Estimates, from a fitted model

# ML-estimated band gap [eV]; ML-estimated thermal expansion coefficient [10⁻⁶/K]; ML-estimated formation enthalpy [eV/atom]; ML-estimated static relative permittivity; ML-estimated maximum zone-centre phonon frequency [THz]
Na4SrEu2B2O9: 3.17 12.3 -2.8 12 32.5
CdTe6Se3Hg4Ni4: 0.43 13.5 -0.25 22 6.84
CdBi4F6: 1.75 21.4 -1.7 20 9.95
LiTa0.41Nb0.59O3 (R3c): 3.99 13.4 -2.9 44 26.7
Zn0.56Be2.44P2: 1.55 9.2 -0.46 13 18.1
Cu0.98Co0.02Br (F-43m): 3.06 15.0 -0.53 7.1 4.61
AsCN2Cl: 4.01 25.5 0.10 8 55.3
Sr2ZnSe3: 2.80 15.3 -1.8 12 6.56
CaHf(PO4)2: 6.57 6.8 -3.2 9 35.4
TlAsSeS: 1.65 20.2 -0.26 32 10.0
NdCeS3: 1.34 13.3 -2.4 20 9.06
BaSe0.3S0.7: 3.51 13.7 -2.4 11 5.67
CeBe3As3: 0.38 10.9 -0.68 21 16.8
MgLi4(LuO3)2: 5.93 13.7 -3.0 14 21.4
LaBaBZnO5: 4.82 13.3 -3.0 18 34.6
Na0.04Li1.96GeTeO6: 4.67 14.8 -1.8 11 23.3
Sc15GeO24: 5.94 8.5 -3.8 15 21.8
AgB3: 1.69 8.5 0.12 11 37.9
Be0.1Pb0.9Se0.9S0.1: 0.65 19.4 -0.50 120 7.19
CdIn0.92Cr0.08GaS4 (P3m1): 2.78 7.5 -0.8 10 11.2
LiTeAg: 1.31 22.2 -0.62 14 7.18
Yb2Ag2HgTe5: 0.61 14.3 -0.80 19 4.65
Cs2LiCrF6: 4.53 28.0 -3.1 6.3 16.7
GdB(VO4)2: 3.31 5.4 -2.8 11 34.9
Nb0.96V0.04O2: 0.59 5.1 -2.8 31 23.7
BeFe1.9In0.1O4: 2.02 8.0 -2.1 16 25.4
HgNi(SO4)2: 3.67 11.8 -1.4 8.0 37.6
SbSe0.9O0.1F: 2.08 20.8 -1.2 43 13.3
RbSrB5O9: 4.40 17.9 -2.8 5.9 45.5
K3SrMnN3: 0.86 22.8 -0.47 11 26.0
Ti0.63Ge0.37O2: 3.20 7.3 -2.8 47 25.6
GeTe0.9Se0.1: 0.65 15.1 -0.21 100 5.01